The following values are all machine-learning estimates of the named functional's results, rather than calculations or measurements. Some random noise has been added.

Q: What is the surrogate r2SCAN segregation energy per dopant atom for an interstitial S atom in the interfacial region of Ir/Si(001) (remark: an idealized interface)? A: about -2.4 eV.
What does surrogate r2SCAN give for the dopant segregation energy (best interface site relative to the semiconductor interior, negative if the interface is preferred) of S at a site normally held by Si located at the Si(111)/Cd boundary (remark: an idealized interface)? -2.3 eV.
Within the surrogate r2SCAN+rVV10 approximation, the relaxed film-substrate work of separation for Au(001) on MoB2(10-14) (rhombohedral MoB2 structure) with S at 0.67 monolayer coverage where the two meet (remark: this method has passed no lab check, and failed one on pairs that react) takes the value 0.5 J/m².
[surrogate HSE06] The incremental binding energy (separate cluster and interstitial minus the combined complex, all neutral) for an extra Zn atom between lattice sites trapped by a single N2V defect in Ge is 3.75 eV.
